Zr in Al at 750 K | ML-r²SCAN | GB segregation free energy -0.4 eV
RbCaHoMnTe4 in Cm, no. 8, (010) facet | ML-r2SCAN+rVV10 | γ_surf 0.6 J/m^2
cesium nickel selenide (Cs2NiSe16) in Cccm, no. 66 | ML-r2SCAN+rVV10 | formation enthalpy -0.3 eV/atom
MgRhCuAu intermetallic in F-43m, no. 216 | ML-r²SCAN | room-temperature resistivity 5 uOhm cm
amorphous Fe52P27Co21 | ML-r²SCAN (remark: a learned potential made the glass; the modulus is about 15% above a fully relaxed glass's) | E 158 GPa
LuTb2O4I in P4/mmm, at 300 K | ML-r²SCAN | κ_L (isotopically pure) 6 W/(m·K)
P63/mmc Ru(0001) contact on Pnma BeAl2O4(010) | ML-r2SCAN+rVV10 with HSE06 band edges (remark: this method failed a lab check) | n-SBH 3.9 eV
copper nickel manganese oxide (CuNiMnO4) in P4322, no. 95 | ML-r2SCAN+U | electron band mass 1.8 m_0
ordered Sc0.8Al0.2N in Cmc21, no. 36, (100) facet | ML-r²SCAN | ionization potential (IP) 4.0 eV
interface of KTaO3 with SrHfO3 on KNb0.5Sb0.5O3(001) | an ML model of a dielectric-dependent hybrid+SOC (remark: this method failed a lab check) | conduction band offset ΔE_c (positive if lower in KTaO3) 2.3 eV
film of Pbam PbZrO3(001) on I41/amd LuVO4(100) | ML-r2SCAN+rVV10 with HSE06 band edges | valence band offset ΔE_v (positive if lower in LuVO4) 1.7 eV
melt-quenched amorphous Si28.9B6.2Ca3.9O40.9N20.1 | ML-r2SCAN+rVV10 (remark: a learned potential made the glass) | density ρ 2.5 g cm⁻³
interface of β-(Al0.75Ga0.25)2O3 with β-(Al0.375Ga0.625)2O3 on β-Al0.5In0.5GaO3(001) | an ML model of a dielectric-dependent hybrid+SOC (remark: this method failed a lab check) | conduction band offset ΔE_c (positive if lower in β-Al1.5Ga0.5O3) -0.6 eV
P63/mmc MoS2(0001) on Pm-3m Mg3NF3(100) | ML-r2SCAN+rVV10 (remark: this method failed a lab check) | work of separation (WoS) 0.5 J/m^2
1L α-In2Se3 (octahedral In down) contacted by Ti3C2Cl2 | ML-r2SCAN+rVV10 with HSE06 band edges (remark: this method failed a lab check) | n-SBH -0.2 eV
scandium nickel boride (ScNi4B) in P6/mmm, no. 191, (21-30) facet | ML-GGA-PBEsol | work function φ 4.3 eV